1. FeW3N2 [P4/nmm]: ML-r2SCAN cohesive energy 6.7 eV/atom
2. Pt<sub>3</sub>Ga<sub>2</sub>Pb [#63]: ML-r2SCAN cohesive energy 4.7 eV/atom
3. Mg<sub>4</sub>MnMo<sub>3</sub>N<sub>8</sub> [#166]: ML-r2SCAN cohesive energy 4.9 eV/atom
4. Pt<sub>2</sub>SnVSe<sub>6</sub> [#6]: ML-r2SCAN+rVV10 cohesive energy 4.2 eV/atom
5. SrO<sub>2</sub> [#62]: ML-r2SCAN+rVV10 cohesive energy 4.6 eV/atom
6. AgNbF6 [C2/m]: ML-r2SCAN cohesive energy 4.7 eV/atom
7. Ag<sub>2</sub>ZnRhF<sub>7</sub> [#74]: ML-r2SCAN cohesive energy 3.5 eV/atom
8. YbZn<sub>2</sub>Sb<sub>2</sub> [#164]: ML-r2SCAN+rVV10 cohesive energy 2.8 eV/atom
9. Y<sub>8</sub>P<sub>3</sub>Nb<sub>4</sub>S [#166]: ML-r2SCAN cohesive energy 5.4 eV/atom
10. Sr<sub>2</sub>CuO<sub>2</sub>(CO<sub>3</sub>) [#121]: ML-r2SCAN cohesive energy 5.5 eV/atom
11. W<sub>3</sub>Fe<sub>3</sub>Ag [#6]: ML-r2SCAN cohesive energy 5.6 eV/atom
12. SrMo2O6 [Pnma]: ML-r2SCAN cohesive energy 5.8 eV/atom
13. MnHgSe4 [P-3m1]: ML-r2SCAN+rVV10 cohesive energy 2.8 eV/atom
14. Cs<sub>2</sub>Zr<sub>3</sub>Cd<sub>6</sub>TeS<sub>12</sub> [#160]: ML-r2SCAN+rVV10 cohesive energy 4.0 eV/atom
15. CaMn8S16 [Pnna]: ML-r2SCAN+rVV10 cohesive energy 4.1 eV/atom
16. V<sub>2</sub>SnF<sub>11</sub> [#72]: ML-r2SCAN cohesive energy 4.6 eV/atom
17. Sr<sub>3</sub>Sc<sub>2</sub>P<sub>4</sub> [#12]: ML-r2SCAN cohesive energy 4.3 eV/atom
18. ordered K<sub>0.5</sub>Li<sub>0.5</sub>Nb<sub>2</sub>VO<sub>8</sub> [#14]: ML-r2SCAN cohesive energy 6.2 eV/atom
19. Ti2TaAl3 [Cmmm]: ML-r2SCAN cohesive energy 5.1 eV/atom
20. Ni<sub>3</sub>MnSe<sub>8</sub> [#18]: ML-r2SCAN+rVV10 cohesive energy 3.7 eV/atom
21. O<sub>2</sub>Bi<sub>3</sub>F<sub>8</sub> [#15]: ML-r2SCAN+rVV10 cohesive energy 3.7 eV/atom
22. Ta3Ti4Cu6 [R-3m]: ML-r2SCAN cohesive energy 5.1 eV/atom
23. Ni<sub>2</sub>PtB [#15]: ML-r2SCAN cohesive energy 5.5 eV/atom
24. Ca4PbO5 [C2/m]: ML-r2SCAN cohesive energy 5.3 eV/atom